ML estimates for possibly hypothetical materials (not first-principles results):

Compound  Symmetry  System  Method  Remark  Result
amorphous Sc0.8Zr0.2O1.6 on monolayer WSe2  -  -  ML-r2SCAN with hybrid band edges  a learned potential made the glass; this method failed a lab check  barrier height for electrons going from WSe2 to Sc0.8Zr0.2O1.6 1.85 eV
Sc3AsO6  Pbca  -  ML-r²SCAN  -  E_form -3.14 eV atom⁻¹
Nd6Au13Bi4(100) surface  #229  -  ML-r²SCAN  -  E_ads of H2O (r2SCAN) -0.86 eV
film of PtSn on ZnTe(001)  -  -  ML-r²SCAN  -  specific interfacial energy 0.89 J/m²
Lu2PtSi6(221) surface  #12  -  ML-r²SCAN  -  surface energy γ 1.32 J/m²
tin dioxide(111) surface  #205  -  ML-r²SCAN  -  surface energy γ 1.34 J/m²
PtSiSb2  Cmc21  (100) surface  ML-r²SCAN  -  work function φ 4.69 eV
Zr3GeO8(103)/orthorhombic BaTiO3(010)  -  -  ML-r2SCAN+rVV10 with HSE06 band edges  -  barrier height for holes going from Zr3GeO8 to BaTiO3 -0.23 eV
WNi2  #71  -  ML-r²SCAN  without LO-TO splitting  maximum zone-center phonon frequency (no LO-TO splitting) 268 cm-1
film of ScSn2 on c-BN(001)  -  -  ML-r2SCAN with HSE06 band edges  this method failed a lab check  Schottky barrier to the conduction band 3.02 eV
Zr5Ge3 on Si(001), with segregated Sb  -  -  ML-r2SCAN with HSE06 band edges  this method failed a lab check  Schottky barrier to the conduction band 0.27 eV
monolayer MoS2/TaS2  -  -  ML-r2SCAN+rVV10 with HSE06 band edges  this method failed a lab check  Schottky barrier to the conduction band 1.71 eV
RhHgCd  #189  -  ML-r²SCAN  -  modulus of rigidity 33.0 GPa
V2WO8  #8  fluorine atom occupying an oxygen lattice site  ML-HSE  further charges may be stable  trap level Et − Ev (+/0) 2.18 eV
bismuth  #166  isolated Sn impurity  ML-r2SCAN+rVV10  -  heat of solution with respect to the pure elemental solute 0.24 eV
AlSiP3  #62  oxygen atom occupying a phosphorus lattice site  ML-HSE  further charges may be stable  trap level Et − Ev (0/−) 0.85 eV